Surrogate-model predictions

crystal  theory  remark  work of separation [J/m²]
fcc Cu(110) deposited on tetragonal Mo3B2(201)  ML-r2SCAN+rVV10  -  3.85
Mg-terminated MgB2(0001) (aluminium diboride type)–La(001) interface  ML-r2SCAN+rVV10  this method has passed no lab check, and failed one on pairs that react  1.6
body-centered cubic Li(110) deposited on tetragonal Ta5Ge3(101)  ML-r2SCAN+rVV10  -  2.07
trigonal Ta2C(0001) deposited on monoclinic CaGa4O7(100)  ML-r2SCAN+rVV10  this method failed a lab check: work of separation  3.27
rhombohedral perovskite LaCuO3(11-20) deposited on tetragonal CoPt(100)  ML-r2SCAN+rVV10  -  3.18
P4/mbm Hf3Si2(111) on C2/m As2Te3(001)  ML-r2SCAN+rVV10  this method failed a lab check: work of separation  2.64
I4/mcm Hf2Ge(211) on P-3m1 CaZn2As2(0001)  ML-r2SCAN+rVV10  this method failed a lab check: work of separation  1.82
Zr(0001) on Al2O3(100) (β-gallia structure)  ML-r2SCAN+rVV10  this method failed a lab check: a work of adhesion's change between two substrates  1.33